Neural-network predictions for materials that may not exist (not first-principles results):

1. In₀.₆₈₇₅Ga₀.₃₁₂₅As₀.₇₅P₀.₂₅/Ga₀.₅Al₀.₅As interface, strained to In₀.₅Ga₀.₅As (001): ML-HSE06 + spin-orbit coupling (remark: this method failed a lab check) hole barrier from the first layer into the second 0.1 eV
2. (22-1) ordered Rb₀.₈Na₁.₂AlBS₄ surface (P2): ML-r2SCAN ionization energy 4.7 eV
3. (100) S₂SeSnTl₂ surface (Pnma): ML-r2SCAN+rVV10 ionization energy 5.1 eV
4. AlAtNiO₆ (P3m1): ML-r2SCAN+U (remark: without LO-TO splitting) top optical phonon 729 cm-1